Machine-learning estimates, not calculations

Calculations on a nearest-neighbor Ge_Si–Te_Si pair in 4H-SiC with ML-predicted hybrid DFT (HSE06) (remark: shallow levels aren't counted) yield an E(+/0) - E_VBM of 2.33 eV.

With surrogate hybrid DFT (HSE06), we obtain for a nearest-neighbor Br_O–C_Al pair in α-Al2O3 [No. 167] (remark: shallow levels aren't counted) an E(3+/2+) - E_VBM of 0.31 eV.

With ML-hybrid DFT (HSE06), we obtain for a nearest-neighbor Nb_Zr–Sb_Zr pair in monoclinic ZrO2 (remark: shallow levels aren't counted) an E(0/−) - E_VBM of 3.99 eV.

With ML-predicted hybrid DFT (HSE06), we obtain for Nb on La's site next to interstitial H in rhombohedral LaAlO3 [R-3c] (remark: shallow levels aren't counted) an E(−/2−) - E_VBM of 4.99 eV.

With ML-estimated hybrid DFT (HSE06), we obtain for a nearest-neighbor F_Te–Li_i pair in zinc-blende CdTe [No. 216] (remark: shallow levels aren't counted) an E(2+/0) - E_VBM of 1.07 eV.

With ML-estimated hybrid DFT (HSE06), we obtain for a nearest-neighbor In_Hf–Se_O pair in monoclinic HfO2 (remark: shallow levels aren't counted) an E(+/−) - E_VBM of 2.07 eV.

With ML-predicted hybrid DFT (HSE06), we obtain for a nearest-neighbor V_N–Cu_i pair in wurtzite GaN (remark: shallow levels aren't counted) an E(3+/2+) - E_VBM of 0.02 eV.

Calculations on a nearest-neighbor Li_Ga–K_i pair in ZnGaInO4 [No. 10] (alloy in an ordered configuration) with surrogate hybrid DFT (HSE06) (remark: shallow levels aren't counted) yield an E(0/−) - E_VBM of 0.71 eV.

With estimated hybrid DFT (HSE06), we obtain for a nearest-neighbor C_As–Re_Al pair in zinc-blende AlAs [No. 216] (remark: shallow levels aren't counted) an E(+/0) - E_VBM of 0.91 eV.

Calculations on In on Zr's site next to Ti on Si's site in ZrSiO4 [I41/amd] with estimated hybrid DFT (HSE06) (remark: shallow levels aren't counted) yield an E(−/2−) - E_VBM of 5.44 eV.

With ML-estimated hybrid DFT (HSE06), we obtain for a nearest-neighbor Be_W–Ga_W pair in 2H-WSe2 (remark: shallow levels aren't counted) an E(+/0) - E_VBM of 0.01 eV.

With surrogate hybrid DFT (HSE06), we obtain for a nearest-neighbor Zr_Si–V_O pair in sinoite (Si2N2O) (remark: shallow levels aren't counted) an E(2+/0) - E_VBM of 1.61 eV.